A fitted model's guesses for real and hypothetical materials (not simulated directly)

ML-r2SCAN+U+rVV10 predicts that a (001) slab of barium silver oxide (Ba3AgO) (C2/m, No. 12) has a workfunction of 2.6 eV.